{"compound": "YGa2 on InGaAs2(110)", "method": "ML-r²SCAN", "interface energy [J/m²]": 0.30}
{"compound": "amorphous Hf49Zr35Nb10Si6 oxide", "method": "ML-r²SCAN", "remark": "a learned potential made the glass", "static dielectric constant": 20.0}
{"compound": "La6MgAg5", "space_group": "Immm", "method": "ML-r²SCAN", "estimated band gap [eV]": 0.00}
{"compound": "SrPt6B4", "space_group": "P-3m1", "method": "ML-r²SCAN", "bulk modulus [GPa]": 176}
{"compound": "1L MoS2 supported on Ru(10-10)", "method": "ML-r2SCAN+rVV10 with HSE06 band edges", "remark": "this method failed a lab check", "electron barrier [eV]": 0.83}
{"compound": "Ge29Se49Nb22 glass", "method": "ML-r2SCAN+rVV10", "remark": "a learned potential made the glass", "Young's modulus [GPa]": 37.3}
{"compound": "ZrCr2/InGaAs2(001) stack", "method": "ML-r2SCAN with HSE06 band edges", "remark": "this method failed a lab check", "electron barrier [eV]": -0.10}
{"compound": "Ta47Sb20S33 glass", "method": "ML-r²SCAN", "remark": "a learned potential made the glass", "static dielectric constant": 20.8}
{"compound": "Li7Al7As8O30", "space_group": "Cmmm", "method": "ML-r2SCAN, quasi-harmonic to first order", "mean linear thermal expansion at 300 K by r2SCAN [10⁻⁶/K]": 6.9}
{"compound": "amorphous Pt59Si41 oxynitride with 10% N", "method": "ML-r²SCAN", "remark": "a learned potential made the glass", "estimated gap with tail states [eV]": 2.36}
{"compound": "YTa(NO4)2(SeO4)", "space_group": "Cc", "method": "ML-HSE", "estimated band gap [eV]": 4.96}
{"compound": "BaAl4SiRh", "space_group": "P1", "method": "ML-r²SCAN", "resistivity at 300 K [μΩ cm]": 28.6}